Al<sub>0.8</sub>Y<sub>0.2</sub>O<sub>1.5</sub>/GaAs interface by ML-r2SCAN with hybrid band edges (remark: a learned potential made the glass; this method failed a lab check) → conduction band offset (Al<sub>0.8</sub>Y<sub>0.2</sub>O<sub>1.5</sub> relative to GaAs) 2.2 eV
CdBe<sub>4</sub>Te<sub>5</sub> (I-4m2, #119), Cd vacancy, in the growth that favours it most by ML-r2SCAN+rVV10 with HSE06 band edges (remark: further charges may be stable) → formation energy with the Fermi level at midgap -0.2 eV
Hf<sub>4</sub>C<sub>2</sub>SbO (P-6m2, #187) by ML-r2SCAN meta-GGA → estimated band gap 0.0 eV
Mg<sub>0.8125</sub>Hg<sub>0.1875</sub>Se–MgTe<sub>0.4375</sub>S<sub>0.5625</sub> heterointerface, coherently strained to (001)-oriented InP by ML-HSE06 + SOC (remark: this method failed a lab check) → barrier height for holes going from Hg<sub>0.1875</sub>Mg<sub>0.8125</sub>Se to MgS<sub>0.5625</sub>Te<sub>0.4375</sub> -0.6 eV
ML Bi<sub>2</sub>Te<sub>3</sub>/Pd (110) by ML-r2SCAN+rVV10 with HSE06 band edges (remark: this method failed a lab check) → Schottky barrier to the conduction band -0.3 eV
amorphous Hf63Si25Al12 oxynitride with 25% N by ML-r2SCAN+rVV10 (remark: a learned potential made the glass) → Young's modulus 145 GPa
amorphous Al59Ge35La6 oxide by ML-r2SCAN meta-GGA (remark: a learned potential made the glass) → estimated band gap including tail states 3.8 eV
elemental bismuth (R-3m, #166), dilute-limit Ru incorporation by ML-r2SCAN+rVV10 → solution energy relative to the elemental solute 2.4 eV